Machine-learning estimates, not calculations

[ML-r2SCAN+rVV10] P3121 IrGe4(10-11) on Fm-3m Co2FeAl(110): work of separation = 2.73 J/m²
[ML-r2SCAN+rVV10] Co2Si-structured Ni2Si(101) covered by Sr(001) (remark: this method has passed no lab check, and failed one on pairs that react): work of separation = 2.1 J/m²
[ML-r2SCAN+rVV10] Cmcm SrSn(010) on I4/mmm Gd2BiO2(103): work of separation = 0.9 J/m²
[ML-r2SCAN+rVV10] Pm-3m BaNbO3(111) on R-3c Cr2O3(0001) (remark: this method failed a lab check: work of separation): work of separation = 3.25 J/m²
[ML-r2SCAN+rVV10] MgS(100) with an Ag(111) overlayer (remark: this method failed a lab check: work of separation): work of separation = 0.67 J/m²
[ML-r2SCAN+rVV10] I41/amd YSi2(001) on P-3m1 La2O2Se(01-11) (remark: this method failed a lab check: work of separation): work of separation = 0.9 J/m²
[ML-r2SCAN+rVV10] MgAg(110) with a NbIr3(111) overlayer: work of separation = 3.37 J/m²
[ML-r2SCAN+rVV10] Cmcm HfGe2(010) on P63/mcm Ta5N6(0001): work of separation = 2.92 J/m²
[ML-r2SCAN+rVV10] TiAlN2(001) [rock salt (100)] with a Cu(100) overlayer: work of separation = 2.21 J/m²
[ML-r2SCAN+rVV10] monazite-structured LaPO4(001) covered by Ta(110) (remark: this method failed a lab check: a work of adhesion's change between two substrates): work of separation = 1.21 J/m²
[ML-r2SCAN+rVV10] C2/m Pt3Si(110) on Cmcm CaAg(010): work of separation = 2.71 J/m²
[ML-r2SCAN+rVV10] Hf2S(10-12) with an In(110) overlayer: work of separation = 2.65 J/m²